## Zr2TaSe in P4/nmm
ML-DFT (r2SCAN) results
bulk modulus: 68 GPa

## CaFeO5P in Cc, monoclinic
ML-r2SCAN+U results
bulk modulus: 118 GPa

## BaF4V in Cmc21, orthorhombic
ML-r2SCAN+U results
bulk modulus: 58 GPa

## ZrIr in Cmcm
ML-r2SCAN+rVV10 results
bulk modulus: 199 GPa

## Li16Hf8WMo7O48 in R3
ML-r2SCAN+U+rVV10 results
bulk modulus: 117 GPa

## Ca7NiO8 in P21/m, monoclinic
ML-r2SCAN+U results
bulk modulus: 122 GPa

## AuMn2S3 in Ibam, orthorhombic
ML-DFT (r2SCAN) results
bulk modulus: 35.3 GPa

## BaScZnTePt in Cmmm
ML-r2SCAN+rVV10 results
bulk modulus: 55 GPa